These calculated values have been blurred a little, so none is exact

{"formula": "HfO2", "case": "diffusing In interstitials in the +1 charge state, polar orthorhombic", "xc": "approximate HSE06", "hopping barrier for long-range diffusion (along [0 0 1]) [eV]": 1.59}